Estimates from a network trained on simulations for known or invented materials.

We ran ML-r2SCAN on the (103) surface plane of LaSi2NiPt (I4/mmm, #139) and found that its surface energy per unit area is 1.29 J m⁻².